Surrogate-model predictions

ML-predicted r2SCAN+rVV10 predicts that a hexagonal Pr(0001)/orthorhombic Pd3B(010) junction has a work of separation (WoS) of 3.28 J/m^2.
ML-predicted r2SCAN+rVV10 gives a cubic Rb2PbCl6(110)/cubic ZrO2(110) junction a work of separation (WoS) of 0.44 J/m^2.
ML-predicted r2SCAN+rVV10 gives Cmcm ZrSi2(021) on Pm-3m TbMg(100) a work of separation (WoS) of 2.77 J/m^2.
ML-predicted r2SCAN+rVV10 gives a γ-Mg2GeO4(110)/tetragonal CuInSe2(110) junction a work of separation (WoS) of 1.35 J/m^2.
ML-predicted r2SCAN+rVV10 gives a tetragonal Ta2B(101)/orthorhombic Sr2Ta2O7(010) junction (remark: this method failed a lab check: work of separation) a work of separation (WoS) of 2.21 J/m^2.
ML-predicted r2SCAN+rVV10 gives an orthorhombic Pd7Se4(100)/A15 Nb3Au(100) junction a work of separation (WoS) of 4.11 J/m^2.
ML-predicted r2SCAN+rVV10 gives a bct In(001)/orthorhombic CdP2(100) junction (remark: this method failed a lab check: work of separation) a work of separation (WoS) of 0.81 J/m^2.
ML-predicted r2SCAN+rVV10 gives a hexagonal Nb2GaC(0001)/cubic Laves phase YRh2(110) junction a work of separation (WoS) of 4.84 J/m^2.
ML-predicted r2SCAN+rVV10 gives Pm-3m MgAg(111) on Pnma BiCuS2(100) (remark: this method failed a lab check: work of separation) a work of separation (WoS) of 1.44 J/m^2.
ML-predicted r2SCAN+rVV10 predicts that a cubic ZrO2(110)/orthorhombic perovskite BaPbO3(121) junction has a work of separation (WoS) of 2.04 J/m^2.
ML-predicted r2SCAN+rVV10 gives Pm-3m PbTiO3(100) on P63/mmc Al5C3N(0001) a work of separation (WoS) of 1.87 J/m^2.
ML-predicted r2SCAN+rVV10 predicts that a defect chalcopyrite ZnIn2Se4(100)/rhombohedral ZnPdF6(01-12) junction has a work of separation (WoS) of 0.52 J/m^2.
ML-predicted r2SCAN+rVV10 gives a tetragonal MnPd(110)/hexagonal MoSe2(0001) junction (remark: this method failed a lab check: work of separation) a work of separation (WoS) of 0.96 J/m^2.
ML-predicted r2SCAN+rVV10 predicts that Fm-3m Cu(110) on P212121 KAs(001) (remark: this method failed a lab check: work of separation) has a work of separation (WoS) of 0.92 J/m^2.
ML-predicted r2SCAN+rVV10 gives I4/mmm TiGa3(001) on P213 FeSi(100) (remark: this method failed a lab check: work of separation) a work of separation (WoS) of 3.74 J/m^2.
ML-predicted r2SCAN+rVV10 predicts that P63/mmc Ru(10-11) on Pmn21 Cu3AsS4(010) (remark: this method failed a lab check: work of separation) has a work of separation (WoS) of 3.02 J/m^2.